ML-hybrid DFT (HSE06) gives a (1 0 1)-oriented tetragonal KAuO surface (space group I4/mmm, #139) (from the bulk band edges) an ionization potential of 3.8 eV.